# Predictions of a model fitted to DFT for known or invented materials

At the ML-r2SCAN level, U2NiGe2 (space group C2/m) shows a lowest plasma frequency of 1.05 eV.
At the ML-r2SCAN level, Nb3AlIn2Ga2Mo3Au (space group Cmmm) shows a lowest plasma frequency of 2.31 eV.